ML-r2SCAN shifted to the HSE06 gap predicts that MnHf(AsO4)2 (space group I-4m2) has an optical constant n at 589 nm of 1.92. ML-r2SCAN shifted to the HSE06 gap predicts that Y2MnScS6 (space group No. 14) has an optical constant n at 589 nm of 3.05. ML-r2SCAN+rVV10 shifted to the HSE06 gap predicts that C20H42S2 (space group P-1) has an optical constant n at 589 nm of 1.65. ML-r2SCAN shifted to the HSE06 gap predicts that SrSnSeO6 (space group No. 149) has an optical constant n at 589 nm of 1.84. ML-r2SCAN+rVV10 shifted to the HSE06 gap gives RbLi2ScBr6 (space group R-3) an optical constant n at 589 nm of 1.78. ML-r2SCAN+rVV10 shifted to the HSE06 gap predicts that Li2Ag2PoTe (space group Cm) has an optical constant n at 589 nm of 3.21. ML-r2SCAN+rVV10 shifted to the HSE06 gap gives LaAl3O4Br4 (space group Cmme) an optical constant n at 589 nm of 1.78. ML-r2SCAN+rVV10 shifted to the HSE06 gap gives BiS2 (space group No. 5) an optical constant n at 589 nm of 3.91. ML-r2SCAN shifted to the HSE06 gap gives Sr7CaSb4H4 (space group No. 129) an optical constant n at 589 nm of 3.39. ML-r2SCAN+rVV10 shifted to the HSE06 gap gives Sc2S3 (space group No. 12) an optical constant n at 589 nm of 2.87. ML-r2SCAN+rVV10 shifted to the HSE06 gap gives Sr2LaUS6 (space group No. 14) an optical constant n at 589 nm of 2.46. ML-r2SCAN shifted to the HSE06 gap + spin-orbit coupling gives KPrSnBr6 (space group No. 149) an optical constant n at 589 nm of 2.01. ML-r2SCAN+rVV10 shifted to the HSE06 gap predicts that TlCdAsI6 (space group No. 5) has an optical constant n at 589 nm of 2.93. ML-r2SCAN+rVV10 shifted to the HSE06 gap predicts that Si15H8N2OS (space group No. 4) has an optical constant n at 589 nm of 2.79. ML-r2SCAN+rVV10 shifted to the HSE06 gap predicts that Fr2Ag2H2ClF (space group No. 2) has an optical constant n at 589 nm of 1.91. ML-r2SCAN+rVV10 shifted to the HSE06 gap gives Th(TeO3)2 (space group No. 14) an optical constant n at 589 nm of 2.05. ML-r2SCAN+rVV10 shifted to the HSE06 gap predicts that ScPSe4 (space group No. 2) has an optical constant n at 589 nm of 3.01. ML-r2SCAN shifted to the HSE06 gap predicts that Na2SrCu2F8 (space group No. 166) has an optical constant n at 589 nm of 1.48. ML-r2SCAN shifted to the HSE06 gap gives LiSiB (space group No. 62) an optical constant n at 589 nm of 4.50. ML-r2SCAN shifted to the HSE06 gap gives VK3F6 (space group No. 65) an optical constant n at 589 nm of 1.43. ML-r2SCAN shifted to the HSE06 gap gives La2FeSbO7 (space group No. 74) an optical constant n at 589 nm of 2.11. ML-r2SCAN shifted to the HSE06 gap predicts that RbH2PO4 (space group No. 11) has an optical constant n at 589 nm of 1.51. ML-r2SCAN shifted to the HSE06 gap gives Ba3SrAs2O9 (space group No. 194) an optical constant n at 589 nm of 1.82. ML-r2SCAN+rVV10 shifted to the HSE06 gap gives C35H24Cu2Y2O14 (space group P-1) an optical constant n at 589 nm of 1.87.